Calculated results with some random noise added

Calculations on a defect pair of substitutional Ta on the Hf site and substitutional Sr on the Hf site in ferroelectric orthorhombic hafnium oxide with approximate HSE (remark: some electrons of Sr_Hf–Ta_Hf(-4) may be the host's own) yield a (-2/-4) transition level above the valence band of 5.56 eV.